Estimates for ideal, clean interfaces

At the ML-r²SCAN+rVV10 level, rutile-type IrO2(110) on top of cubic LaSb(100) shows an ideal work of separation (W_sep) of 2.73 J m⁻².